crystal, symmetry, theory, result
LiBa4SO4(CO3)2, I-42m, ML-r²SCAN, maximum longitudinal piezoelectric strain coefficient 5.2 pC/N
Mg3HgO4, P-43m, ML-r2SCAN+rVV10, density ρ 5.22 g/cm3